Estimated by a model fitted to DFT

| Compound | Space group | Case | Theory | Remark | Result |
|---|---|---|---|---|---|
| β-Ga2O3 | C2/m | nearest-neighbour pair of the Mn interstitial and one Zn atom in place of a host Ga atom | ML-estimated HSE06 | - | reaction energy gain for Zn_Ga(-1) + Mn_i(+1) → Zn_Ga–Mn_i(0) 0.75 eV |
| C | Fd-3m | nearest-neighbor pair of interstitial Co and an O_C substitution | ML-predicted HSE06 | shallow levels aren't counted | E(+1/0) − E_VBM 2.12 eV |